Formula	Symmetry	Case	Method	Remark	Result
Na3CuO2	Ibam	-	ML-GW (G0W0@r2SCAN)	-	predicted E_gap 2.86 eV
Be1 Cu2 Ge1 Se4	I-4	-	ML-r²SCAN	-	ε_∞ 10.4
S2 Y1	P21/c	-	ML-r²SCAN	-	m_h* 0.44 m0
a-Al0.25Ge0.1Sb0.1Te0.45S0.1	-	-	ML-r2SCAN+D3	a learned potential made the glass	formation energy -0.36 eV per atom
a-SiZrOxNy (Si:Zr = 66:34, O:N = 75:25)	-	-	ML-r2SCAN+rVV10	a learned potential made the glass	Young's modulus (Y) 110 GPa
CdSe0.5S0.5/Ga0.875Al0.125Sb heterostructure, (001) orientation, at the in-plane lattice constant of GaSb	-	-	ML-HSE06 + SOC	this method failed a lab check	conduction-band edge of Al0.125Ga0.875Sb above that of CdS0.5Se0.5 0.70 eV
P-3m1 SnSe2(0001) on P-3m1 AgScSe2(0001)	-	-	ML-r2SCAN+rVV10 with HSE06 band edges	-	valence-band edge of SnSe2 above that of AgScSe2 -1.18 eV
SrCaSn2Sb4	Cm	-	ML-r²SCAN	-	ΔH_f -0.54 eV per atom
C1 F4 Mg2 O6 S1 Sr2	P21/c	-	ML-r²SCAN	-	elastic shear modulus 38.1 GPa
Sr3Fe on top of amorphous SiO2	-	-	ML-r²SCAN	a learned potential made the glass	ideal work of separation with unrelaxed surfaces 2.81 J/m^2
RhTe2–1L SnS interface	-	-	ML-r2SCAN+rVV10	-	work of separation without relaxation 0.40 J/m^2
alpha-Cr	-	isolated Ga solute atom	ML-r²SCAN	-	E_sol relative to the pure solute element -0.15 eV
Ga0.5625In0.4375As/Al0.625Ga0.375As0.3125Sb0.6875 heterostructure, (110) orientation, at the in-plane lattice constant of InP	-	-	ML-HSE06 + SOC	this method failed a lab check	valence-band edge of In0.4375Ga0.5625As above that of Al0.625Ga0.375As0.3125Sb0.6875 -0.34 eV
Cd1 Mg1 S2	R3m	Cd_Mg + Mg_Cd antisite pair, charge: 0	ML-r²SCAN	-	close anti-site pair energy -0.07 eV
As1 K1 Zn1 (001)	P4/nmm	-	ML-r²SCAN	-	surface energy γ 0.16 J/m^2
Hf1 Li1 Na1 O4 Zn1	I-4	-	ML-r2SCAN+rVV10	-	ΔH_f -2.55 eV per atom